Estimated by a model fitted to DFT

surrogate r2SCAN+rVV10 predicts that orthorhombic dinickel germanide (100) on an orthorhombic hafnium monosilicide (001) substrate has a work of separation W_sep of 3.58 J/m2. surrogate r2SCAN+rVV10 predicts that hexagonal niobium digermanide (101̄0) on a cubic rubidium bromide (110) substrate (remark: this method failed a lab check: work of separation) has a work of separation W_sep of 0.8 J/m2. surrogate r2SCAN+rVV10 predicts that cubic LaNi₂ (100) on a cubic aluminum arsenide (110) substrate (remark: this method failed a lab check: work of separation) has a work of separation W_sep of 1.95 J/m2. surrogate r2SCAN+rVV10 predicts that orthorhombic hafnium disilicide (021) on a cubic YbIn (110) substrate has a work of separation W_sep of 2.24 J/m2. surrogate r2SCAN+rVV10 gives hexagonal Pm (0001) on a cubic ZrRu (110) substrate a work of separation W_sep of 3.06 J/m2. surrogate r2SCAN+rVV10 gives Fm-3m LuS(100) on I4/mmm Ba2ZnN2(001) (remark: this method failed a lab check: work of separation) a work of separation W_sep of 0.66 J/m2. surrogate r2SCAN+rVV10 gives tetragonal titanium diantimonide (101) on an orthorhombic scandium monosilicide (010) substrate a work of separation W_sep of 1.72 J/m2. surrogate r2SCAN+rVV10 gives rhombohedral cesium germanium iodide (112̄0) on a cubic cadmium sulfide (110) substrate a work of separation W_sep of 0.32 J/m2. surrogate r2SCAN+rVV10 gives orthorhombic diniobium carbide (011) on a tetragonal CZTSe (100) substrate (remark: this method failed a lab check: work of separation) a work of separation W_sep of 2.68 J/m2. surrogate r2SCAN+rVV10 predicts that cubic V₃Sb (100) on a monoclinic niobium diarsenide (201̄) substrate has a work of separation W_sep of 3.06 J/m2. surrogate r2SCAN+rVV10 predicts that cubic tin telluride (110) on a tetragonal KAgO (101) substrate has a work of separation W_sep of 0.49 J/m2. surrogate r2SCAN+rVV10 gives tetragonal yttrium disilicide (001) on a cubic calcium selenide (100) substrate (remark: this method failed a lab check: work of separation) a work of separation W_sep of 0.52 J/m2. surrogate r2SCAN+rVV10 predicts that hexagonal Ti₂AlC (0001) on an orthorhombic RbO (001) substrate (remark: this method failed a lab check: work of separation) has a work of separation W_sep of 0.3 J/m2. surrogate r2SCAN+rVV10 gives cubic YPd₃ (100) on a hexagonal Hf₃Al₃C₅ (0001) substrate a work of separation W_sep of 4.16 J/m2. surrogate r2SCAN+rVV10 gives hexagonal scandium diboride (112̄0) on a rhombohedral sodium lutetium sulfide (101̄4) substrate (remark: this method failed a lab check: work of separation) a work of separation W_sep of 1.17 J/m2. surrogate r2SCAN+rVV10 predicts that tetragonal silver indium telluride (110) on a cubic boron phosphide (110) substrate has a work of separation W_sep of 0.83 J/m2. surrogate r2SCAN+rVV10 gives cubic lanthanum dihydride (110) on a cubic SrTl (110) substrate a work of separation W_sep of 1.24 J/m2. surrogate r2SCAN+rVV10 gives P63/mcm Sc5Ge3(0001) on Pmn21 Cu2CdSiSe4(010) (remark: this method failed a lab check: work of separation) a work of separation W_sep of 1.87 J/m2. surrogate r2SCAN+rVV10 gives tetragonal MnIr (110) on a trigonal silicon ditelluride (0001) substrate a work of separation W_sep of 2.2 J/m2. surrogate r2SCAN+rVV10 predicts that cubic ZrIr₃ (111) on a cubic vanadium (111) substrate has a work of separation W_sep of 5.23 J/m2. surrogate r2SCAN+rVV10 gives hexagonal YCo₅ (0001) on a cubic vanadium (110) substrate a work of separation W_sep of 5.23 J/m2. surrogate r2SCAN+rVV10 predicts that cubic LaRu₂ (110) on a monoclinic bismuth oxide (101̄) substrate (remark: this method failed a lab check: work of separation) has a work of separation W_sep of 1.94 J/m2. surrogate r2SCAN+rVV10 predicts that cubic niobium (100) on a cubic yttrium sesquicarbide (110) substrate has a work of separation W_sep of 3.25 J/m2. surrogate r2SCAN+rVV10 predicts that orthorhombic zirconium disilicide (010) on a trigonal GST (0001) substrate (remark: this method failed a lab check: work of separation) has a work of separation W_sep of 1.65 J/m2. surrogate r2SCAN+rVV10 predicts that I4/mmm HfH2(101) on I4/mcm Mo2B(101) has a work of separation W_sep of 3.5 J/m2. surrogate r2SCAN+rVV10 predicts that hexagonal zirconium monotelluride (101̄0) on an orthorhombic thallium fluoride (100) substrate (remark: this method failed a lab check: work of separation) has a work of separation W_sep of 0.29 J/m2. surrogate r2SCAN+rVV10 gives cubic V₃Sb (100) on a hexagonal CoSn (202̄1) substrate a work of separation W_sep of 3.13 J/m2. surrogate r2SCAN+rVV10 predicts that Im-3m Mo(110) on P6/mmm YB2(11-20) has a work of separation W_sep of 3.72 J/m2. surrogate r2SCAN+rVV10 predicts that tetragonal titanium diantimonide (110) on a cubic yttrium monoselenide (100) substrate has a work of separation W_sep of 1.29 J/m2. surrogate r2SCAN+rVV10 gives orthorhombic Zr₃AlN (001) on a cubic scandium antimonide (100) substrate a work of separation W_sep of 2.06 J/m2. surrogate r2SCAN+rVV10 predicts that cubic HoRh (111) on a trigonal silica (011̄1) substrate (remark: this method failed a lab check: work of separation) has a work of separation W_sep of 2.55 J/m2. surrogate r2SCAN+rVV10 predicts that hexagonal tantalum diboride (0001) on a trigonal magnesium chloride (0001) substrate (remark: this method failed a lab check: work of separation) has a work of separation W_sep of 0.25 J/m2.